compound; space group; theory; smallest principal plasma frequency [eV]
tetragonal Ca2Rh3ZnGe4; P-4m2; ML-r2SCAN; 3.11
trigonal Nd3Zn2As4; P-3; ML-r2SCAN+rVV10; 1.36
Al24Co2Ge6Pt13; Pmmn; ML-r2SCAN; 2.40
trigonal ZnGa3Fe4Co6Ag18; P3; ML-r2SCAN; 3.74
hexagonal Fe5Hf3O; P63/mcm; ML-r2SCAN; 2.10
orthorhombic MgRhSi; Pnma; ML-r2SCAN; 3.60
Sr6SiS2; P6/mmm; ML-r2SCAN; 1.24
trigonal La3Pd4; P-3m1; ML-r2SCAN; 2.64
tetragonal Y2ZnAs2Se; I4/mmm; ML-r2SCAN+rVV10; 0.82
orthorhombic CrCoPd14; Amm2; ML-r2SCAN; 3.83
ScTa2S6; C2/m; ML-r2SCAN+rVV10; 0.94
monoclinic Pr6SbAs3Se2; C2/m; ML-r2SCAN+rVV10; 3.57
tetragonal MgZrBi2; P4/mmm; ML-r2SCAN+rVV10; 4.80
U4Co4GaAl; P2/m; ML-r2SCAN; 1.66
orthorhombic La6SbTe5; Imm2; ML-r2SCAN+rVV10; 3.90
rhombohedral Sc4Pt2Si; R-3m; ML-r2SCAN; 2.04
tetragonal ZrScAl3Mo3; P4/mmm; ML-r2SCAN; 3.01
tetragonal Ca4YVPd5S5; I4/m; ML-r2SCAN+rVV10; 0.83
monoclinic Mg2Ag5Ni2; C2/c; ML-r2SCAN; 4.87
triclinic Al2CoSn3Ir9; P-1; ML-r2SCAN; 1.85
Hf10Mg3Cu3Te22; P-1; ML-r2SCAN+rVV10; 1.02
PdGa2Al5; I4/mmm; ML-r2SCAN; 7.40
Dy2CoGa8; P4/mmm; ML-r2SCAN; 3.33
monoclinic W2Zr3Fe2; C2/m; ML-r2SCAN; 2.21